The ML-estimated Young's modulus of Y2Ge2Ni is 129 GPa.
Subject: Er7C2I12O ML-estimated Young's modulus
Hi, the value is 31.4 GPa.
The reference value for the ML-estimated Young's modulus of Al2.9285Pd2.0495Cu0.0007Fe0.0213 is 206 gigapascals.